# Predictions of a model fitted to DFT for known or invented materials

ML-DFT-r2SCAN run on tetragonal YHf2AlC (P4/mmm) finished: states at Fermi level with spin-orbit coupling = 0.448 per eV per atom
ML-DFT-r2SCAN run on rhombohedral Ta3Ge4Ir8Pd (R32) finished: absorption of a small sphere in water (400 to 700 nm) = 8.74 μm²/μm³
ML-DFT-r2SCAN run on rhombohedral Sc4Au2V (R-3m) finished: interband ε2 (0.5 eV) = 44.7
ML-DFT-r2SCAN run on DyZn2Cr4Pd6Pt2 (I4/mmm) finished: interband ε2 (1.25 eV) = 33.3